fcc Ag(100) grown on orthorhombic SrCaGe(001)
functional: ML-r2SCAN+rVV10
interface dipole: 1.94 eV

chalcopyrite AgInTe2(001) grown on hexagonal WSe2(0001)
functional: ML-r2SCAN+rVV10
interface dipole: 0.14 eV

rhombohedral BaGeF6(11-20) grown on orthorhombic Sr3P4(110)
functional: ML-r2SCAN+rVV10
interface dipole: 0.16 eV

Fd-3m C(100) on P42/m PdS(101)
functional: ML-r2SCAN+rVV10
interface dipole: 0.34 eV

cubic YN(100) grown on rhombohedral SnSb2Te4(0001)
functional: ML-r2SCAN+rVV10
interface dipole: -0.81 eV

P-3m1 SrZn2As2(0001) on Pm-3m BaSnO3(110)
functional: ML-r2SCAN+rVV10
interface dipole: 0.14 eV

cubic NaBr(100) grown on tetragonal InGaAs2(100) [zincblende (110)]
functional: ML-r2SCAN+rVV10
interface dipole: -0.67 eV

orthorhombic MgTi2O5(110) grown on cubic InP(110)
functional: ML-r2SCAN+rVV10
interface dipole: -0.55 eV

tetragonal Ga2AsP(112) [zincblende (110)] grown on hexagonal GaN(11-20)
functional: ML-r2SCAN+rVV10
interface dipole: 0.19 eV

I41/a BaMoO4(101) on Fd-3m Ge(100)
functional: ML-r2SCAN+rVV10
interface dipole: -2.37 eV

F-43m GaAs(110) on Fm-3m LaN(100)
functional: ML-r2SCAN+rVV10
interface dipole: 2.00 eV

rhombohedral KPrO2(0001) grown on rhombohedral KErTe2(0001)
functional: ML-r2SCAN+rVV10
interface dipole: -0.71 eV

I4/mmm K2MgH4(001) on Pm-3m SrZrO3(100)
functional: ML-r2SCAN+rVV10
interface dipole: -1.61 eV

antiperovskite Ti3InN(110) grown on anti-bixbyite Mg3P2(110)
functional: ML-r2SCAN+rVV10
interface dipole: -0.09 eV

cubic ZnSe(110) grown on rhombohedral RbLuSe2(0001), lattice match 2
functional: ML-r2SCAN+rVV10
interface dipole: 1.92 eV

tetragonal SrO2(001) grown on tetragonal AgTcO4(001)
functional: ML-r2SCAN+rVV10
interface dipole: -0.82 eV

cubic La2Hf2O7(110) grown on tetragonal Zr3GeO8(101)
functional: ML-r2SCAN+rVV10
interface dipole: -0.68 eV

M'-GdTaO4(001) grown on TiO2(110) (P42/mnm)
functional: ML-r2SCAN+rVV10
interface dipole: -0.13 eV

Fm-3m Al(111) on P4/mmm Ca3BN3(110)
functional: ML-r2SCAN+rVV10
interface dipole: 2.30 eV

β′-NbRu(101) grown on monoclinic Te2O5(001)
functional: ML-r2SCAN+rVV10
interface dipole: -1.19 eV

zircon-type NbBO4(110) grown on M-LiTa3O8(110)
functional: ML-r2SCAN+rVV10
interface dipole: -0.06 eV

hexagonal TiSe(10-10) grown on cubic ScN(100)
functional: ML-r2SCAN+rVV10
interface dipole: 0.16 eV

tetragonal CsN3(110) grown on cubic Si(100)
functional: ML-r2SCAN+rVV10
interface dipole: -2.62 eV

trigonal La2O2S(01-11) grown on cubic CaS(100)
functional: ML-r2SCAN+rVV10
interface dipole: -0.18 eV